Task: estimate the ML-r2SCAN+rVV10 result for N$_{34}$H$_{24}$I$_2$O$_6$ (No. 2).
Answer: electron effective mass m* 9.6 m_e

Task: estimate the ML-HSE06 with spin-orbit coupling where it matters, over all directions result for Sc$_4$GeO$_8$ (No. 12).
Answer: electron effective mass m* 1.32 m_e

Task: estimate the ML-r2SCAN result for Cu$_3$Ti$_2$Sr$_2$Ba$_3$Te$_2$O$_{18}$ (No. 2).
Answer: electron effective mass m* 4.4 m_e

Task: estimate the ML-r2SCAN result for RbCsSi$_3$O$_7$ (No. 15).
Answer: electron effective mass m* 0.47 m_e

Task: estimate the ML-r2SCAN+rVV10 result for C$_{14}$H$_{32}$MgN$_{10}$O$_{16}$ (No. 2).
Answer: electron effective mass m* 11.2 m_e

Task: estimate the ML-r2SCAN+rVV10 result for ZrTeSe2 (P21/c).
Answer: electron effective mass m* 0.45 m_e

Task: estimate the ML-r2SCAN+rVV10 result for BiSr$_3$As (No. 14).
Answer: electron effective mass m* 0.156 m_e

Task: estimate the ML-r2SCAN result for Mn$_2$AlSi$_6$ (No. 21).
Answer: electron effective mass m* 2.03 m_e

Task: estimate the ML-r2SCAN+rVV10 result for In$_3$TiSiO$_4$F$_9$ (No. 4).
Answer: electron effective mass m* 1.02 m_e

Task: estimate the ML-r2SCAN+rVV10 result for VRb$_2$Sb$_2$ (No. 71).
Answer: electron effective mass m* 1.16 m_e

Task: estimate the ML-r2SCAN result for Li$_2$Cs$_2$P$_2$H$_8$O$_9$ (No. 20).
Answer: electron effective mass m* 0.68 m_e

Task: estimate the ML-HSE06 with spin-orbit coupling where it matters, over all directions result for AlZnAsSe (No. 160).
Answer: electron effective mass m* 0.171 m_e

Task: estimate the ML-r2SCAN+rVV10 result for C$_{22}$H$_{18}$Br$_4$O$_4$ (No. 12).
Answer: electron effective mass m* 5.0 m_e

Task: estimate the ML-HSE06 with spin-orbit coupling where it matters, over all directions result for Ho$_2$La$_2$Ge$_3$O$_{12}$ (No. 10).
Answer: electron effective mass m* 0.49 m_e

Task: estimate the ML-r2SCAN result for Mg2O(CN2) (R-3m).
Answer: electron effective mass m* 0.95 m_e

Q: What does ML-r2SCAN+rVV10 give for C$_{14}$H$_{16}$N$_2$O$_4$ (No. 196)?
A: The electron effective mass m* is 7.1 m_e.

Q: What does ML-r2SCAN give for Pd$_2$MgCa$_2$O$_7$ (No. 160)?
A: The electron effective mass m* is 1.23 m_e.

Q: What does ML-r2SCAN give for NpTl2Ga3Au3O10 (R3c)?
A: The electron effective mass m* is 8.1 m_e.

Task: estimate the ML-r2SCAN+rVV10 result for CdCsAsSe$_3$ (No. 14).
Answer: electron effective mass m* 1.40 m_e

Q: What does ML-r2SCAN+rVV10 give for Mg$_3$K$_2$Br$_8$ (No. 12)?
A: The electron effective mass m* is 0.35 m_e.

Task: estimate the ML-r2SCAN+rVV10 result for CaSn$_3$F$_8$ (No. 139).
Answer: electron effective mass m* 0.73 m_e

Q: What does ML-r2SCAN+rVV10 give for SbC$_2$N$_2$H$_5$F$_6$ (No. 14)?
A: The electron effective mass m* is 4.1 m_e.

Task: estimate the ML-r2SCAN+rVV10 result for Os4GeSi5 (P21212).
Answer: electron effective mass m* 1.05 m_e

Task: estimate the ML-r2SCAN+rVV10 result for Mn$_{14}$H$_{17}$N$_3$O$_4$S (No. 2).
Answer: electron effective mass m* 3.9 m_e

Q: What does ML-HSE06 with spin-orbit coupling where it matters give for ScS(SH) (Imm2)?
A: The electron effective mass m* is 0.75 m_e.

Task: estimate the ML-r2SCAN+U result for Co$_3$FeAl$_{12}$Si$_4$O$_{36}$B$_4$ (No. 6).
Answer: electron effective mass m* 27.6 m_e

Q: What does ML-r2SCAN+rVV10, without spin-orbit coupling, over all directions give for C$_{15}$H$_{18}$NOP (No. 4)?
A: The electron effective mass m* is 5.7 m_e.

Task: estimate the ML-r2SCAN+rVV10 result for C22H20CuN4O6 (P-1).
Answer: electron effective mass m* 19.8 m_e

Q: What does ML-r2SCAN+rVV10 give for Na$_2$CsHO (No. 123)?
A: The electron effective mass m* is 0.46 m_e.

Q: What does ML-r2SCAN+rVV10 give for Be4P2S (P42/nmc)?
A: The electron effective mass m* is 0.35 m_e.

Task: estimate the ML-HSE06 + SOC result for Rb2LiGaBi2 (Ibam).
Answer: electron effective mass m* 0.49 m_e

Task: estimate the ML-r2SCAN result for LiAgV2O4F4 (P2/c).
Answer: electron effective mass m* 10.9 m_e